At the ML-r²SCAN with HSE06 band edges level, a NbPd$_3$/6H-SiC(000-1) stack (remark: this method failed a lab check) shows an n-type Schottky barrier height of 1.0 eV.